Estimates only: a machine-learned model predicted what each named method would give, and no value below is a calculation or measurement. Some random noise has been added.

Evaluating the binding energy for neutral defects (energy released on pairing) for a pair made of a hydrogen-on-oxygen substitution and a bismuth-on-titanium substitution in rutile titanium(IV) oxide with estimated HSE06 gives 2.1 eV.
The binding energy (positive if they attract) (between neutral defects) that estimated HSE06 assigns to Sn on W's site next to interstitial Ti in 2H-WSe2 (P63/mmc) is 2.26 eV.
Turning to C on O's site next to interstitial Li in MgO (Fm-3m), the estimated HSE06 pairing energy (isolated defects minus complex) for neutral pair from neutral constituents amounts to 4.98 eV.
In estimated HSE06, the binding energy (positive means attraction) for neutral defects associated with a vacancy of O next to As on O's site in rutile GeO2 (P42/mnm) is 1.5 eV.
